In place of calculations or measurements, all entries below give a machine-learned model's estimate of what the named method would yield. Some random noise has been added.

What does ML-estimated r²SCAN+rVV10 give for the work of separation after relaxation of the Mo (110)/CrB-structured NbB (010) interface after the addition of 9.6e14 fluorine atoms per square centimetre (remark: this method has passed no lab check, and failed one on pairs that react)? 1.36 J/m².
With ML-estimated r²SCAN+rVV10, the work of separation (relaxed, with the impurity staying on whichever surface gives the lower energy) for an overlayer of Ag (111) on Ti-terminated 211 MAX-structured Ti₂AlC (0001) with 3.1e14 atoms/cm² of boron at the buried interface (remark: this method has passed no lab check, and failed one on pairs that react) is 3.1 J/m².
We report the ML-estimated hybrid DFT (HSE06) binding energy (positive if bound) for neutral pair from neutral constituents for a defect pair of a H interstitial and a vanadium interstitial in HfSiO4 (I4_1/amd) as 1.09 eV.
Entry for a substitutional Cd impurity complexed with interstitial Pd ($\mathrm{Cd_{Si}}$–$\mathrm{Pd_{i}}$) in diamond cubic Si: ML-estimated hybrid DFT (HSE06) complex binding energy (neutral pair from neutral constituents, positive = bound) = about 1.7 eV.
ML-estimated hybrid DFT (HSE06) E_b for neutral pair from neutral constituents (positive = bound) for C on S's site next to Fe on W's site in 2H-WS2 (P63/mmc): 1.2 eV.
ML-estimated DFT (r2SCAN) predicts the relaxed adhesion energy (work per area to split the interface, minimized over which surface keeps the impurity) for an interface holding hydrogen at an areal density of 5.2 nm^-2 between Cu (111) and B-terminated aluminium diboride-structured HfB₂ (0001) (remark: not checked against measurements) to be about 2.2 J/m².
Checked the ML-estimated hybrid DFT (HSE06) trapping energy (energy released when the neutral cluster binds one more neutral interstitial) for the complex formed when a single platinum interstitial joins the vacancy-dopant cluster Be2V in α-Ge and got 3.92 eV.
With exchange and correlation described by ML-estimated DFT (r2SCAN), the work of separation after relaxation for an interface holding 8.8 atoms of oxygen per square nanometre between Tl (0001) and molybdenum disilicide-structured MoSi₂ (001) (remark: not checked against measurements) is about 1.0 J/m².
